Machine-learning estimates for known or invented materials (not first-principles results)

## monoclinic IN2O8U (C2/m, monoclinic)
ML-r2SCAN shifted to the HSE06 gap results
onset of direct absorption at 10 per μm: 4.33 eV